Surrogate-model predictions for materials that may not exist (not simulated directly).

With ML-r2SCAN+rVV10, we obtain for ML antimonene in contact with AuAl<sub>2</sub>(111) an unrelaxed interfacial cleavage energy of 0.87 J/m².
With ML-r2SCAN, we obtain for Rh<sub>5</sub>Pt<sub>12</sub>Ag intermetallic in C2/m a plasma frequency of 4.97 eV.
Calculations on SrCeO2I2 in P4mm with ML-r2SCAN+rVV10 yield a predicted E<sub>gap</sub> of 1.12 eV.
Calculations on the (001) surface of tin nickel oxide (SnNi<sub>2</sub>O<sub>4</sub>) in I4<sub>1</sub>/amd with ML-RPBE yield an E<sub>ads</sub> of OH (RPBE) of 0.53 eV.
With ML-r2SCAN+rVV10, we obtain for ML PbI<sub>2</sub> in contact with ZrN(100) an unrelaxed interfacial cleavage energy of 1.53 J/m².
Calculations on the In<sub>0.125</sub>Ga<sub>0.875</sub>As<sub>0.25</sub>Sb<sub>0.75</sub>–AlAs heterointerface, coherently strained to (001)-oriented InAs with ML-HSE06 with spin–orbit coupling (remark: this method failed a lab check) yield a VBO (In<sub>0.125</sub>Ga<sub>0.875</sub>As<sub>0.25</sub>Sb<sub>0.75</sub> relative to AlAs) of 0.77 eV.
With ML-r2SCAN+rVV10, we obtain for Ba<sub>5</sub>Cu<sub>2</sub>Bi intermetallic in I4/mcm a formation energy from the elements of -0.33 eV per atom.
With ML-r2SCAN+rVV10, we obtain for amorphous La51Hf49 oxide (remark: a learned potential made the glass) a modulus of elasticity of 103 GPa.